Surrogate-model predictions

{"formula": "I4/mcm Cr5B3(101) on Fm-3m Co(100)", "xc": "estimated r²SCAN+rVV10", "work of separation (WoS) [J/m²]": 5.27}
{"formula": "CuPd (110)/V₂C (110)", "xc": "estimated r²SCAN+rVV10", "remark": "this method has passed no lab check, and failed one on pairs that react", "interfacial cleavage energy [J/m²]": 3.93}
{"formula": "cubic Laves phase YPt₂ (100)/orthorhombic perovskite SrRuO₃ (010) interface", "xc": "estimated r²SCAN+rVV10", "work of separation (WoS) [J/m²]": 4.65}
{"formula": "perovskite Ti₃AlN (110)/cubic LaS (100) interface", "xc": "estimated r²SCAN+rVV10", "work of separation (WoS) [J/m²]": 2.02}
{"formula": "tetragonal Ti₅Te₄ (100)/tetragonal TiAl (110) interface", "xc": "estimated r²SCAN+rVV10", "work of separation (WoS) [J/m²]": 1}
{"formula": "Ca(111) on C(110) (diamond structure)", "xc": "estimated r²SCAN+rVV10", "remark": "this method failed its lab check", "interfacial cleavage energy [J/m²]": 3.07}
{"formula": "cubic ScPt (110)/trigonal CuScS₂ (112̄0) interface", "xc": "estimated r²SCAN+rVV10", "remark": "this method failed a lab check: work of separation", "work of separation (WoS) [J/m²]": 1.38}
{"formula": "orthorhombic Cu₂GeTe₃ (010)/orthorhombic PbBi₂S₄ (001) interface", "xc": "estimated r²SCAN+rVV10", "remark": "this method failed a lab check: work of separation", "work of separation (WoS) [J/m²]": 0.42}
{"formula": "Pm-3m Ti3AlN(110) on R-3m CuFeO2(01-12)", "xc": "estimated r²SCAN+rVV10", "remark": "this method failed a lab check: work of separation", "work of separation (WoS) [J/m²]": 3.02}
{"formula": "tetragonal YSi₂ (101)/monoclinic Cu₂SiS₃ (010) interface", "xc": "estimated r²SCAN+rVV10", "remark": "this method failed a lab check: work of separation", "work of separation (WoS) [J/m²]": 1.19}
{"formula": "β-ThCl₄ (101)/orthorhombic BaPdS₂ (110) interface", "xc": "estimated r²SCAN+rVV10", "work of separation (WoS) [J/m²]": 0.3}
{"formula": "hexagonal NiSb (0001)/wurtz-stannite Cu₂HgSiSe₄ (010) interface", "xc": "estimated r²SCAN+rVV10", "remark": "this method failed a lab check: work of separation", "work of separation (WoS) [J/m²]": 1.81}
{"formula": "Ir(001) on VN(001) (rock salt structure)", "xc": "estimated r²SCAN+rVV10", "remark": "this method has passed no lab check, and failed one on pairs that react", "interfacial cleavage energy [J/m²]": 3.21}
{"formula": "α-W (110)/oP₁₀-CrB₄ (100) interface", "xc": "estimated r²SCAN+rVV10", "work of separation (WoS) [J/m²]": 5.86}
{"formula": "I4/mcm Cr5B3(101) on Fd-3m LaRh2(110)", "xc": "estimated r²SCAN+rVV10", "work of separation (WoS) [J/m²]": 4.36}
{"formula": "Au (001)/Al-terminated AlB₂ (0001)", "xc": "estimated r²SCAN+rVV10", "remark": "this method has passed no lab check, and failed one on pairs that react", "interfacial cleavage energy [J/m²]": 3.1}
{"formula": "tetragonal V₃B₂ (100)/L10 MnPt (101) interface", "xc": "estimated r²SCAN+rVV10", "work of separation (WoS) [J/m²]": 4.23}
{"formula": "Be (0001)/B-terminated ZrB₂ (0001)", "xc": "estimated r²SCAN+rVV10", "remark": "this method has passed no lab check, and failed one on pairs that react", "interfacial cleavage energy [J/m²]": 3.97}
{"formula": "cubic KCl (100)/spinel ZnRh₂O₄ (100) interface", "xc": "estimated r²SCAN+rVV10", "work of separation (WoS) [J/m²]": 0.96}
{"formula": "cubic ScAs (100)/TaN (101̄0) [P6̄2m] interface", "xc": "estimated r²SCAN+rVV10", "work of separation (WoS) [J/m²]": 2.35}
{"formula": "fcc Pd (110)/tetragonal Mo₃B₂ (100) interface", "xc": "estimated r²SCAN+rVV10", "work of separation (WoS) [J/m²]": 4.73}
{"formula": "β-Ta₂N (0001)/trigonal SrGeTeO₆ (112̄0) interface", "xc": "estimated r²SCAN+rVV10", "remark": "this method failed a lab check: work of separation", "work of separation (WoS) [J/m²]": 5.19}
{"formula": "tetragonal Nb₅Si₃ (101)/orthorhombic OsP₂ (010) interface", "xc": "estimated r²SCAN+rVV10", "remark": "this method failed a lab check: work of separation", "work of separation (WoS) [J/m²]": 3.68}
{"formula": "cubic LuNiSb (100)/cubic BP (100) interface", "xc": "estimated r²SCAN+rVV10", "work of separation (WoS) [J/m²]": 2.74}
{"formula": "γ-AgI (110)/cubic RbGeI₃ (110) interface", "xc": "estimated r²SCAN+rVV10", "work of separation (WoS) [J/m²]": 0.2}
{"formula": "Ir (001)/NaCl (110)", "xc": "estimated r²SCAN+rVV10", "remark": "this method failed a lab check: a work of adhesion's change between two substrates", "interfacial cleavage energy [J/m²]": 0.81}
{"formula": "orthorhombic YSi (010)/orthorhombic CrB (021) interface", "xc": "estimated r²SCAN+rVV10", "work of separation (WoS) [J/m²]": 3.32}
{"formula": "orthorhombic Ag₃Sn (100)/cubic ZnSe (110) interface", "xc": "estimated r²SCAN+rVV10", "remark": "this method failed a lab check: work of separation", "work of separation (WoS) [J/m²]": 0.58}
{"formula": "fcc Au (111)/cubic LaPd₃ (100) interface", "xc": "estimated r²SCAN+rVV10", "work of separation (WoS) [J/m²]": 2.67}
{"formula": "I41md TaP(101) on C2/c Cu6Sn5(110)", "xc": "estimated r²SCAN+rVV10", "work of separation (WoS) [J/m²]": 2.17}
{"formula": "tetragonal MoSi₂ (110)/orthorhombic ScGe (010) interface", "xc": "estimated r²SCAN+rVV10", "work of separation (WoS) [J/m²]": 2.69}
{"formula": "Cu3Au-type PaIr₃ (110)/orthorhombic antiperovskite Ca₃AsN (100) interface", "xc": "estimated r²SCAN+rVV10", "remark": "this method failed a lab check: work of separation", "work of separation (WoS) [J/m²]": 2.8}